Estimated by a model fitted to DFT

{"compound": "P63/mmc Ho(10-10) on I4/mmm MoSi2(110)", "method": "ML-predicted r2SCAN+rVV10", "work of separation [J m⁻²]": 3.38}
{"compound": "I4/mmm NbPd3(112) on R3m MoS2(0001)", "method": "ML-predicted r2SCAN+rVV10", "remark": "this method failed a lab check: work of separation", "work of separation [J m⁻²]": 1.24}
{"compound": "orthorhombic Zr3AlN(001) on top of rhombohedral Sr2NI(0001)", "method": "ML-predicted r2SCAN+rVV10", "remark": "this method failed a lab check: work of separation", "work of separation [J m⁻²]": 0.48}
{"compound": "tetragonal PdHg(101) on top of orthorhombic Li3PO4(100)", "method": "ML-predicted r2SCAN+rVV10", "remark": "this method failed a lab check: work of separation", "work of separation [J m⁻²]": 0.54}